* monoclinic Zr$_5$Bi(11$\bar{2}$) slab (#12): ML-DFT (r2SCAN) work function 3.8 eV
* Hf(0001) [P6$_3$/mmc] on CoGa$_3$(001) [P4$_2$/mnm]: ML-r2SCAN+rVV10 (remark: this method failed a lab check) work of separation (WoS) 3.9 J/m²
* orthorhombic Ba$_4$Ag$_3$Sn(100) slab (#25): ML-DFT (r2SCAN) surface energy γ 0.5 J/m²
* hexagonal Hf$_5$Ge$_3$Fe (#193): ML-DFT (r2SCAN) formation energy -0.6 eV/atom
* Au in Cu at 550 K: ML-DFT (r2SCAN) Gibbs free energy of grain boundary segregation -0.3 eV
* glassy Sb$_{58}$Si$_{22}$As$_{20}$: ML-r2SCAN+rVV10 (remark: a learned potential made the glass) dens. 5.3 g/cm³
* bilayer RbHg$_5$Cl$_{11}$: ML-r2SCAN+rVV10 (remark: this method failed a lab check) reversible work of separation per unit interface area 0.37 J/m²
* hexagonal Ge$_9$W$_4$Ni (#194): ML-DFT (r2SCAN) formation energy 0.1 eV/atom
* Pb(100) [Fm$\bar{3}$m] deposited on Bi$_2$Se$_3$(0001) [R$\bar{3}$m]: ML-r2SCAN+rVV10 with HSE06 band edges (remark: this method failed a lab check) n-type Schottky barrier height -1.0 eV
* cubic CdTe (#216), neutral vacancy on the Te sublattice, Te-rich: ML-hybrid DFT (HSE06) defect formation energy 2.9 eV
* rhombohedral ScZr$_3$N$_3$ (#166): ML-DFT (r2SCAN) intrinsic resistivity at 300 K 49 uOhm cm
* orthorhombic CsAgSe (#63): ML-HSEsol formation energy -0.8 eV/atom